Estimates for ideal, clean interfaces

| formula | theory | remark | work of separation [J/m²] |
|---|---|---|---|
| I4/mcm SrS2(112) on Pm-3m KZnF3(100) | surrogate r2SCAN+rVV10 | - | 1.1 |
| Fd-3m Bi2Ru2O7(111) on Fm-3m Co2FeAl(111) | surrogate r2SCAN+rVV10 | - | 2.6 |
| trigonal SnSe2 (0001) on tetragonal PbTiO3 (100) | surrogate r2SCAN+rVV10 | - | 0.4 |
| tetragonal Ni2B (101) on trigonal CaZn2As2 (10-11) | surrogate r2SCAN+rVV10 | this method failed a lab check: work of separation | 2.1 |
| cubic Fe (110) on cubic Ti3AlN (111) | surrogate r2SCAN+rVV10 | - | 5.1 |
| tetragonal IrO2 (100) on hexagonal AuSn (10-10) | surrogate r2SCAN+rVV10 | - | 1.9 |
| P42/m PdS(001) on R-3m RbPrSe2(10-14) | surrogate r2SCAN+rVV10 | - | 1 |
| cubic Fe (110) on orthorhombic Mo2C (101) | surrogate r2SCAN+rVV10 | - | 4.3 |
| Li (110)/YB6 (111) | surrogate r2SCAN+rVV10 | this method has passed no lab check, and failed one on pairs that react | 1.4 |
| trigonal BaMg2As2 (10-11) on cubic CdSe (100) | surrogate r2SCAN+rVV10 | - | 0.7 |
| I4/mcm Nb5Si3(110) on C2/m ZnV2O6(201) | surrogate r2SCAN+rVV10 | this method failed a lab check: work of separation | 3 |
| cubic Mo3Si (111) on cubic HfRu (111) | surrogate r2SCAN+rVV10 | - | 4.7 |
| F-43m BAs(110) on Pbam Bi2Al4O9(100) | surrogate r2SCAN+rVV10 | - | 0.5 |
| tetragonal CuAlSe2 (101) on cubic Ge (110) | surrogate r2SCAN+rVV10 | - | 1 |
| Pm-3n Nb3Sn(111) on P-3m1 BaMg2Sb2(0001) | surrogate r2SCAN+rVV10 | this method failed a lab check: work of separation | 1.8 |
| I-42m Cu2CdGeTe4(110) on Fm-3m BaF2(110) | surrogate r2SCAN+rVV10 | - | 0.4 |
| orthorhombic TaNi3 (010) on cubic Nb (111) | surrogate r2SCAN+rVV10 | - | 5 |
| monoclinic Pd5B2 (201) on cubic TmAu (111) | surrogate r2SCAN+rVV10 | - | 3.3 |
| cubic RbBr (110) on cubic ZnTe (110) | surrogate r2SCAN+rVV10 | - | 0.2 |
| cubic TbMg (100) on cubic ThRh3 (110) | surrogate r2SCAN+rVV10 | - | 4 |
| cubic Ti3AlC (111) on cubic LaPb3 (100) | surrogate r2SCAN+rVV10 | - | 2.3 |
| cubic Li (111) on monoclinic MoO2 (010) | surrogate r2SCAN+rVV10 | - | 2.7 |
| orthorhombic AlInN2 (100) [wurtzite (11-20)] on trigonal CaZn2As2 (10-11) | surrogate r2SCAN+rVV10 | - | 1.4 |
| cubic PrH2 (110) on hexagonal Hf5Ge3 (10-10) | surrogate r2SCAN+rVV10 | - | 2.3 |
| cubic LaPt2 (100) on orthorhombic ZrPtGe (100) | surrogate r2SCAN+rVV10 | - | 3.4 |
| cubic Nb3Pt (100) on hexagonal K3Bi (0001) | surrogate r2SCAN+rVV10 | this method failed a lab check: work of separation | 1.3 |
| rhombohedral Bi2Te3 (0001) on rhombohedral LaCuO2 (01-12) | surrogate r2SCAN+rVV10 | - | 0.4 |
| I4/mcm W2B(211) on Fm-3m TiN(100) | surrogate r2SCAN+rVV10 | - | 2.7 |
| P4/mmm NbIr(101) on Pnnm CuSe2(010) | surrogate r2SCAN+rVV10 | - | 2.6 |
| rhombohedral Ni3S2 (10-11) on tetragonal SnF4 (001) | surrogate r2SCAN+rVV10 | this method failed a lab check: work of separation | 0.7 |
| tetragonal PaAs2 (001) on cubic TbTe (100) | surrogate r2SCAN+rVV10 | - | 0.9 |
| tetragonal Y2BiO2 (103) on cubic HoTl (110) | surrogate r2SCAN+rVV10 | - | 1.4 |